P63/mmc MoTe2(0001)/I41/a CaMoO4(112); ML-r2SCAN+rVV10 with HSE06 band edges; valence band offset ΔEv (positive if lower in CaMoO4) 3.22 eV